Neural-network predictions for materials that may not exist (not simulated directly).

| formula | symmetry | case | functional | remark | result |
|---|---|---|---|---|---|
| Ni4C2P | Pnma, No. 62 | (100) face | an ML model of the study of adsorption in HSE06 (starting from r2SCAN's structures) | - | adsorption energy of O by HSE06 0.39 eV |
| intermetallic Y2Ni9Pd4Pt | P4/mmm, No. 123 | - | ML-DFT (r2SCAN) | - | bulk modulus 163 GPa |
| cubic HfB12(100)/cubic LaRu2(110) junction | - | - | ML-r2SCAN+rVV10 | this method failed a lab check | work of separation 4.52 J/m² |
| amorphous zirconium tin oxide (Sn/(Zr+Sn) = 0.17) | - | - | ML-DFT (r2SCAN) | a learned potential made the glass | static dielectric constant 21.8 |
| Pb3Pt/amorphous Al2O3 stack, interfacial oxygen 4.5 nm⁻² | - | - | ML-DFT (r2SCAN) | a learned potential made the glass; this method failed a lab check | effective work function 4.87 eV |
| intermetallic Ba3Pd2 | P6_3/mmc, No. 194 | (0001) face | ML-DFT (r2SCAN) | - | surface energy 0.27 J/m² |
| HgIn4As4Se | R3m, No. 160 | Hf atom occupying a Hg lattice site | ML-hybrid DFT (HSE06) | further charges may be stable | transition level above valence band (+1/0) 0.30 eV |
| Sm(SO3)F | P2_1/m, No. 11 | (010) face | ML-DFT (r2SCAN) | 4f levels left out | ionization energy 6.64 eV |
| intermetallic CaYCd2 | Fm-3m, No. 225 | - | ML-DFT (r2SCAN) | - | plasma frequency 4.85 eV |
| silver cadmium phosphide (AgCdP) | F-43m, No. 216 | - | ML-DFT (r2SCAN) | - | plasma frequency 2.83 eV |
| a-Hf0.61B0.2Na0.19Ox | - | - | ML-r2SCAN+rVV10 | a learned potential made the glass | formation energy -3.35 eV/atom |
| Ir | Fm-3m, No. 225 | isolated Ru solute atom | ML-DFT (r2SCAN) | - | heat of solution from its element -0.16 eV |